Surrogate-model predictions for materials that may not exist (not first-principles results)

Formula & Theory & Remark & Electron barrier [eV] \\
\hline
ZnO(0001)–LaGe interface & ML-r²SCAN with HSE06 band edges & this method failed a lab check & -0.62 \\
c-BN(110)–ZrZn interface & ML-r²SCAN with HSE06 band edges & this method failed a lab check & 3.15 \\
CdTe(001)–W$_{2}$B interface & ML-r²SCAN with HSE06 band edges & this method failed a lab check & 0.41 \\
Si(001)–V$_{3}$Pt interface & ML-r²SCAN with HSE06 band edges & this method failed a lab check & 0.53 \\
AlGaN$_{2}$(10$\bar{1}$0)–ScNi$_{2}$Ga interface & ML-r²SCAN with HSE06 band edges & this method failed a lab check & 1.72 \\
YPd3 on Si(110), with segregated C & ML-r²SCAN with HSE06 band edges & this method failed a lab check & 0.59 \\
AlN(0001)–Sc$_{3}$Si$_{5}$ interface & ML-r²SCAN with HSE06 band edges & this method failed a lab check & 2.65 \\
3C-SiC(110)–WNi$_{4}$ interface & ML-r²SCAN with HSE06 band edges & this method failed a lab check & 0.67 \\
ZnO(10$\bar{1}$0)–ZrW$_{2}$ interface & ML-r²SCAN with HSE06 band edges & this method failed a lab check & -0.18 \\
6H-SiC(000$\bar{1}$)–RuB$_{2}$ interface & ML-r²SCAN with HSE06 band edges & this method failed a lab check & 1.00 \\
Ca5Si3 on Ga2AsP(110) & ML-r²SCAN with HSE06 band edges & this method failed a lab check & 1.07 \\
c-BN(001)–RhIn interface & ML-r²SCAN with HSE06 band edges & this method failed a lab check & 3.52 \\
ErS on GaP(001) & ML-r²SCAN with HSE06 band edges & this method failed a lab check; 4f levels left out & 1.18 \\
3C-SiC(001)–HfMo$_{2}$ interface & ML-r²SCAN with HSE06 band edges & this method failed a lab check & 0.42 \\
HfN on Si(001), with segregated S & ML-r²SCAN with HSE06 band edges & this method failed a lab check & 0.45 \\
Si(001)–NbCrN interface, with In segregated at the interface & ML-r²SCAN with HSE06 band edges & this method failed a lab check & 0.53 \\
ScB12 on Si(001) & ML-r²SCAN with HSE06 band edges & this method failed a lab check & 0.33 \\
RhSi on β-Ga2O3(001) & ML-r²SCAN with HSE06 band edges & this method failed a lab check & 0.51 \\
c-BN(001)–K interface & ML-r²SCAN with HSE06 band edges & this method failed a lab check & 2.54 \\
β-Ga$_{2}$O$_{3}$(100)–Hf$_{2}$Cu interface & ML-r²SCAN with HSE06 band edges & this method failed a lab check & 0.05 \\
GaN(0001)–Y interface & ML-r²SCAN with HSE06 band edges & this method failed a lab check & 1.01 \\
GaN(000$\bar{1}$)–YCu$_{5}$ interface & ML-r²SCAN with HSE06 band edges & this method failed a lab check & 0.63 \\
TiOs on Ge(001) & ML-r²SCAN with HSE06 band edges & this method failed a lab check & 0.45 \\
InP(001)–Pt$_{7}$Cu interface & ML-r²SCAN with HSE06 band edges & this method failed a lab check & 0.40 \\
N-terminated diamond(110)–YGe interface & ML-r²SCAN with HSE06 band edges & this method failed a lab check & 2.66 \\
ErH2 on GaP(001) & ML-r²SCAN with HSE06 band edges & this method failed a lab check; 4f levels left out & 0.79 \\
ZnTe(110)–AuCu$_{3}$ interface & ML-r²SCAN with HSE06 band edges & this method failed a lab check & 1.14 \\
InAs(110)–PdSb$_{2}$ interface & ML-r²SCAN with HSE06 band edges & this method failed a lab check & -0.26 \\
AlN(0001)–NbCr$_{2}$ interface & ML-r²SCAN with HSE06 band edges & this method failed a lab check & 2.92 \\
Si(001)–TiPdGe interface & ML-r²SCAN with HSE06 band edges & this method failed a lab check & 0.40 \\
Ge(111)–ZrOs interface & ML-r²SCAN with HSE06 band edges & this method failed a lab check & 0.41 \\
SiGe(110)–Zr$_{5}$Si$_{3}$ interface & ML-r²SCAN with HSE06 band edges & this method failed a lab check & 0.55 \\